| formula | symmetry | theory | isotopically pure average lattice thermal conductivity at 300 K (r2SCAN, BTE) [W/(m·K)] |
|---|---|---|---|
| CaSc2S4 | Cmcm | ML-r2SCAN+rVV10 | 4.1 |
| Gd2O2CN2 | P-3m1, no. 164 | ML-r2SCAN | 8.3 |